Learned estimates of DFT results for real and hypothetical materials

ML-HSE06 run on amorphous 83SiO2–14MgO–3SrO (mol%) (remark: a learned potential made the glass) finished: estimated gap with tail states = 5.68 eV
ML-r2SCAN run on Lu7InTa8O32 (space group C2) (remark: without LO-TO splitting) finished: highest zone-center phonon frequency = 840 cm⁻¹